Approximate values: calculated results with some random noise added.

For the Ir Σ7(111) twist grain boundary with Cl substituted at the loose site, the segregation energy per defect at the approximate r²SCAN (Ansatz, relaxing) level of theory is about -1.16 eV.
Evaluating the hole barrier for the hexagonal TiSe(10-10)/hexagonal MoSe<sub>2</sub>(0001) interface (remark: this method failed a lab check: a barrier's change between two metals on one substrate) with approximate r²SCAN+rVV10 with HSE06 band edges gives 1.29 eV.
Next is the 2D heterostructure PdS<sub>2</sub>/MoSeTe (remark: this method failed a lab check: barrier for holes), where approximate r²SCAN+rVV10 with HSE06 band edges puts the hole barrier from the lower sheet into the upper at 1.2 eV.
What does approximate HSE06 + SOC give for the hole barrier from the first layer into the second of the junction between GaAs and In<sub>0.1875</sub>Ga<sub>0.8125</sub>As<sub>0.4375</sub>P<sub>0.5625</sub> on a (001) GaAs substrate? 0.20 eV.
If approximate r²SCAN+rVV10 with HSE06 band edges is used for the 2D heterostructure MoSe<sub>2</sub>/GeH, the resulting electron barrier from the lower sheet into the upper is -0.81 eV.
The approximate r²SCAN (VASP, relaxed) number for the segregation energy from the bulk of S substituting for Ge in plane 1 at the interface of amorphous Ti<sub>0.50</sub>(Si,Ge)0.50 on Si<sub>0.5</sub>Ge<sub>0.5</sub> (site 3, with 3 Ti, 2 Ge and 1 Si neighbors, sample 2) is -2.28 eV.
